Sb on the S site in Sr₂ZnS₃ [Pnma] was studied in ML-hybrid DFT (HSE06) (remark: further charges may be stable), where its (0/−) CTL above the VBM equals 1.60 eV.
B on the O site in Bi₁₄O₁₆(SeO₄)₅ [C2] was studied in ML-hybrid DFT (HSE06) (remark: further charges may be stable), where its (0/−) CTL above the VBM equals 2.49 eV.
C on the N site in InGaN₂ [I4̄2d] was studied in ML-r2SCAN with HSE06 band edges (remark: further charges may be stable), where its (0/−) CTL above the VBM equals 0.91 eV.
In on the Ca site in calcium indate (CaIn₂O₄) [P2₁/m] was studied in ML-r2SCAN with HSE06 band edges (remark: further charges may be stable), where its (0/−) CTL above the VBM equals 3.30 eV.
Within ML-hybrid DFT (HSE06), a H interstitial defect in sodium telluride (Na₂Te) [P4₃2₁2] (remark: further charges may be stable) is found to have a (0/−) CTL above the VBM of 1.63 eV.
Br on Se's site in Sn2Se3O [Cm] was studied in ML-r2SCAN+rVV10 with HSE06 band edges (remark: further charges may be stable), where its (0/−) CTL above the VBM equals 1.43 eV.
Fe on the Zn site in Ba₂Ca₆Zn₄Se₉S₃ [Pnma] was studied in ML-hybrid DFT (HSE06) (remark: further charges may be stable), where its (0/−) CTL above the VBM equals 2.35 eV.
Al on Mg's site in RaMg(CO3)2 [R-3c] was studied in ML-r2SCAN with HSE06 band edges (remark: further charges may be stable), where its (0/−) CTL above the VBM equals 5.24 eV.
Within ML-r2SCAN with HSE06 band edges, the As self-interstitial in aluminum arsenide (AlAs) [F4̄3m] (remark: further charges may be stable) is found to have a (0/−) CTL above the VBM of 1.23 eV.
The N self-interstitial in Sr(OCN)₂ [C2/c] was studied in ML-hybrid DFT (HSE06) (remark: further charges may be stable), where its (0/−) CTL above the VBM equals 3.02 eV.
C on the In site in InB₃P₄ [P4̄3m] was studied in ML-r2SCAN with HSE06 band edges (remark: further charges may be stable), where its (0/−) CTL above the VBM equals 1.38 eV.
Within ML-hybrid DFT (HSE06), the Bi self-interstitial in Bi₂W₃O₁₂ [Pbcn] (remark: further charges may be stable) is found to have a (0/−) CTL above the VBM of 3.97 eV.
Within ML-DD-RSH-CAM, the Ba self-interstitial in Ba₄W₃S₇ [Fm3̄m] (remark: further charges may be stable) is found to have a (0/−) CTL above the VBM of 1.96 eV.
Within ML-DD-RSH-CAM, Ga on F's site in CaF2 [Pnma] (remark: further charges may be stable) is found to have a (0/−) CTL above the VBM of 8.35 eV.
Si on the Sn site in BeSnAsP [I2₁2₁2₁] was studied in ML-hybrid DFT (HSE06) (remark: further charges may be stable), where its (0/−) CTL above the VBM equals 1.57 eV.
Mg on Al's site in In7AlP8 [F-43m] was studied in ML-r2SCAN+rVV10 with HSE06 band edges (remark: further charges may be stable), where its (0/−) CTL above the VBM equals 0.05 eV.
Al on the Sn site in tin dioxide (SnO₂) [P4₂/mnm] was studied in ML-hybrid DFT (HSE06) (remark: further charges may be stable), where its (0/−) CTL above the VBM equals 0.74 eV.
N on the O site in CaBi₂SiO₆ [Cmc2₁] was studied in ML-r2SCAN with HSE06 band edges (remark: further charges may be stable), where its (0/−) CTL above the VBM equals 1.39 eV.
Within ML-hybrid DFT (HSE06), an I vacancy in LaIn₅I₈ [I4̄] (remark: further charges may be stable) is found to have a (0/−) CTL above the VBM of 1.64 eV.
Within ML-DD-RSH-CAM, N on the Te site in barium tritelluride (BaTe₃) [P4̄2₁m] (remark: further charges may be stable) is found to have a (0/−) CTL above the VBM of 0.70 eV.
Mg on the Al site in Al₃O₃N [R3̄m] was studied in ML-hybrid DFT (HSE06) (remark: further charges may be stable), where its (0/−) CTL above the VBM equals 0.71 eV.
Se on the As site in Cs₃NaSi₅SnGeAs₈ [P1̄] was studied in ML-r2SCAN with HSE06 band edges (remark: further charges may be stable), where its (0/−) CTL above the VBM equals 1.38 eV.
Zn on the Sc site in YBi₂ScO₆ [R3] was studied in ML-r2SCAN with HSE06 band edges (remark: further charges may be stable), where its (0/−) CTL above the VBM equals 0.92 eV.
N on the As site in MgCdSn₂As₄ [I4̄] was studied in ML-DD-RSH-CAM (remark: further charges may be stable), where its (0/−) CTL above the VBM equals 1.09 eV.